Crystal & Space group & System & Method & Remark & Result \\
\hline
monoclinic As$_{4}$BaO$_{11}$ & P2$_{1}$/c, monoclinic & - & ML-r²SCAN & - & m$_{h}$ 6.0 m₀ \\
SiC3 & P63mc & (11-20) surface, from the bulk band edges & ML-r²SCAN & - & ionization potential (IP) 5.45 eV \\
Eu2AgSi3 & Fddd & - & ML-r²SCAN & - & ħω_p 1.46 eV \\
Pt$_{3}$Pb contact to AlGaAs$_{2}$(001) & - & - & ML-r2SCAN with HSE06 band edges & this method failed a lab check & Φ$_{Bn}$ 0.97 eV \\
orthorhombic CsMoO$_{6}$P & Fddd, orthorhombic & - & ML-r²SCAN & - & m$_{h}$ 10.4 m₀ \\
cubic Co$_{4}$RuSc & F$\bar{4}$3m, cubic & - & ML-r²SCAN & - & bulk resistivity at room temperature 30.5 uOhm cm \\
orthorhombic F$_{5}$H$_{2}$In & Pba2, orthorhombic & - & ML-HSE & - & estimated electronic band gap 7.20 eV \\
monoclinic Al$_{4}$GaGe$_{2}$S$_{5}$Sr & P2, monoclinic & point defect V$_{Al}$, in the growth regime where the defect forms most readily & ML-r2SCAN+rVV10 with HSE06 band edges & further charges may be stable & defect formation energy at mid-gap 2.23 eV \\
C12H18N2O2 & C2/c & In on N's site & ML-r2SCAN with HSE06 band edges & further charges may be stable & acceptor ionization energy (-1/0) 3.91 eV \\
crystalline Hf$_{3}$TiC$_{4}$ on an a-ZrO$_{2}$ substrate & - & - & ML-r²SCAN & a learned potential made the glass; this method failed a lab check & effective metal work function 4.57 eV \\
interface of Ga$_{0.4375}$Al$_{0.5625}$P with ZnS$_{0.5}$Se$_{0.375}$Te$_{0.125}$, pseudomorphic on GaAs(001) & - & - & ML-HSE06 + SOC & this method failed a lab check & E$_{c}$(second layer) - E$_{c}$(first layer) 0.20 eV \\
cubic As$_{4}$Au$_{3}$Dy$_{3}$ & I$\bar{4}$3d, cubic & - & ML-r²SCAN & - & ε$_{∞}$ (r2SCAN) 20.6 \\
Ga16BiAs15 & P3m1 & - & ML-r²SCAN & - & estimated electronic band gap 0.42 eV \\
monoclinic CaUO$_{4}$ (calcium uranate) & P2/c, monoclinic & (010) facet, from the bulk band edges & ML-HSE & - & ionization potential (IP) 7.70 eV \\
Gd2Pb2UO10 & R-3m & (01-15) surface & ML-r²SCAN & - & surface energy per unit area 0.84 J m-2 \\
a-Si–H (79 at.% Si and 21 at.% H, 1.901 g/cc) & - & - & ML-r²SCAN & a learned potential made the glass & static dielectric constant ε$_{0}$ 11.6 \\
orthorhombic NaSe$_{2}$Y & Cmcm, orthorhombic & - & ML-r2SCAN+rVV10 & - & m$_{h}$ 0.72 m₀ \\
tetragonal Al$_{2}$As$_{4}$CdSi & I$\bar{4}$, tetragonal & - & ML-HSE & - & estimated electronic band gap 1.98 eV \\
La2BiMo2Se6O & R3m & (10-14) surface & ML-r²SCAN & - & E$_{vac}$ − E$_{F}$ 4.30 eV \\
monoclinic BaF$_{10}$GeO$_{6}$Si$_{4}$ & Pc, monoclinic & - & ML-HSE & - & estimated electronic band gap 7.62 eV \\
tetragonal Br$_{4}$MoO & I4, tetragonal & point defect O$_{Br}$ & ML-HSE & further charges may be stable & trap level E$_{t}$ − E$_{v}$ (0/+1) 0.58 eV \\
Fm-3m NaCl(100) on I4/mmm Ba2ZrS4(110) & - & - & ML-r2SCAN+rVV10 with HSE06 band edges & - & E$_{v}$(film) - E$_{v}$(substrate) -2.27 eV \\
amorphous SiO2/HfO2 with an oxide layer of 75% In and 25% V & - & - & ML-r²SCAN & a learned potential made the glass; this method failed a lab check; the HfO2 is largely crystalline & threshold voltage shift ΔV$_{th}$ -0.130 V \\
P4/nmm ThOS(001) on Fm-3m K2O(111) & - & - & ML-r2SCAN+rVV10 with HSE06 band edges & - & E$_{v}$(film) - E$_{v}$(substrate) -1.47 eV \\
a-SiYO$_{x}$N$_{y}$ (Si:Y = 82:18, O:N = 83:17) & - & - & an ML model of a learned potential & - & mass density (ρ) 2.92 g/cm3 \\
YSi on Ge(001) & - & - & ML-r²SCAN & - & interface energy 0.02 J m-2 \\
single-layer BiOCl in contact with IrO$_{2}$(110) & - & - & ML-r2SCAN+rVV10 & - & rigid work of separation 0.82 J m-2 \\
a-SiO$_{2}$/a-HfO$_{2}$ interface with La–Th oxide interlayer (cation ratio 75:25) & - & - & ML-r²SCAN & a learned potential made the glass; this method failed a lab check; the HfO2 is largely crystalline & threshold voltage shift ΔV$_{th}$ -0.577 V \\
trigonal Mg$_{4}$O$_{9}$Sb$_{2}$ & P$\bar{3}$c1, trigonal & migration of the Mg vacancy, ion charge: 2, path: the easiest & ML-r2SCAN on a learned potential's paths & - & diffusion barrier 1.36 eV \\
orthorhombic Ge$_{2}$K$_{3}$O$_{7}$Sc & Cmcm, orthorhombic & - & ML-r²SCAN & - & m$_{h}$ 3.5 m₀ \\
CaHfMg6 & P-6m2 & - & ML-r²SCAN & - & bulk modulus B 40.8 GPa \\
tetragonal AsTi$_{3}$ & I$\bar{4}$, tetragonal & (110) facet & ML-RPBE & - & RPBE adsorption energy of O -2.78 eV \\